Learned estimates of DFT results for real and hypothetical materials

Calculations on CrInCdS$_{4}$ [Imma] with ML-r2SCAN yield a max. atomic moment of 2.80 μB. Calculations on CrAgGeS$_{4}$ [P2/m] with ML-r2SCAN yield a constant-volume specific heat (Cv, 298 K) of 0.440 kJ/(kg K). With ML-r2SCAN, we obtain for ordered BeSn$_{0.5}$Si$_{0.5}$P$_{2}$ [I-4] a Fröhlich electron-phonon coupling parameter for holes of 0.178. Calculations on Ra2OTe [P4/nmm] (at 300 K) with ML-r2SCAN+rVV10 yield a lattice thermal conductivity along the c axis of 1.46 W m⁻¹ K⁻¹.